* LaAlO₃ (Cmcm), H interstitial defect (Hᵢ), at the allowed chemical potentials that minimize its formation energy: ML-r2SCAN with HSE06 band edges (remark: further charges may be stable) defect formation energy E^f for a mid-gap Fermi level 0.92 eV
* a-Ga₀.₈Sn₀.₂O₁.₆ on top of 4H-SiC: ML-r2SCAN with hybrid band edges (remark: a learned potential made the glass; this method failed a lab check) electron injection barrier -1.49 eV
* Ti on BP(001): ML-DFT-r2SCAN energy per unit interface area -0.47 J m⁻²
* (111) TaMoBC surface (Cmcm): ML-DFT-r2SCAN vacuum work function 4.16 eV
* glassy Ti₁₆.₇Si₈.₃Hf₈.₃O₆₆.₇: ML-r2SCAN+rVV10 (remark: a learned potential made the glass) density ρ 4.86 g/cm^3
* BaMg₄GePt₂ (P4/mmm): ML-DFT-r2SCAN shear modulus μ 29.2 GPa
* interface of BaₓPb₁₋ₓSnO₃ (x = 0.5) with SrZrₓSn₁₋ₓO₃ (x = 0.25) on SrSnO₃(001): an ML model of a dielectric-dependent hybrid with spin–orbit coupling (remark: this method failed a lab check) VBM of Ba₀.₅Pb₀.₅SnO₃ relative to SrZr₀.₂₅Sn₀.₇₅O₃ 0.64 eV
* (210) Co₃Zr surface (Pmmn): ML-DFT-r2SCAN vacuum work function 4.11 eV
* amorphous Sb27As24Se38Te11: an ML model of a learned potential density ρ 5.08 g/cm^3
* BaGeO3/Ca0.5Pb0.5ZrO3 on KTaO3(001): an ML model of a dielectric-dependent hybrid with spin–orbit coupling (remark: this method failed a lab check) VBM of BaGeO₃ relative to Ca₀.₅Pb₀.₅ZrO₃ -0.96 eV
* SeI2O6 (C2/c), (001) surface: ML-r2SCAN+rVV10 surface energy σ 0.27 J m⁻²
* W2RhB2 (P4/mbm), (201) surface: ML-RPBE RPBE adsorption energy of CO -1.57 eV
* a-ZrO₂–crystalline Ta₃ZrN₄ interface, with 7 interfacial O atoms per nm²: ML-DFT-r2SCAN (remark: a learned potential made the glass; this method failed a lab check) effective gate work function φ_m,eff 4.45 eV
* K₃Ti₃Si₆WO₂₁ (C2/c): ML-DFT-r2SCAN shear modulus μ 55 GPa
* SrB2S4 (Cc), (110) surface: ML-r2SCAN+rVV10 E_vac − E_VBM 5.90 eV
* glassy germanium-antimony-tellurium-selenium (9 at.% Ge, 22 at.% Sb, 48 at.% Te and 21 at.% Se): ML-r2SCAN+rVV10 (remark: a learned potential made the glass) modulus of elasticity 19.4 GPa
* NbNi₆Si (Pm3̄m): ML-DFT-r2SCAN predicted band gap E_g 0.00 eV
* interface of Ba₀.₅Sr₀.₅Hf₀.₅Sn₀.₅O₃ with LaInO₃ on BaSn₀.₅Ti₀.₅O₃(001): an ML model of a dielectric-dependent hybrid with spin–orbit coupling (remark: this method failed a lab check) VBM of Ba₀.₅Sr₀.₅Hf₀.₅Sn₀.₅O₃ relative to LaInO₃ -0.72 eV
* In₂TeS₅ (P1): ML-r2SCAN+rVV10 formation energy per atom -0.39 eV/atom
* PdIr₃ (I4/mmm): ML-r2SCAN, quasi-harmonic to first order α_V/3 at 300 K (r2SCAN) 7.7 ppm/K
* As32H34 (P-1): ML-r2SCAN+rVV10 hole mass 2.08 m_0
* (100) KMgBr₄ surface (P2₁/c): ML-r2SCAN+rVV10 surface energy σ 0.19 J m⁻²
* ZnBe2V2O8 (P-3), (10-10) surface: ML-RPBE RPBE ΔE_ads(*H) -0.05 eV
* NaK₂Sb (Fm3̄m): ML-DFT-r2SCAN r2SCAN high-frequency relative permittivity 6.24